formula, functional, VBO (SrAl4O7 relative to LuTaO4) [eV]
SrAl4O7(100) [C2/c]/LuTaO4(010) [P2/c] heterojunction, ML-r²SCAN+rVV10 with HSE06 band edges, 1.04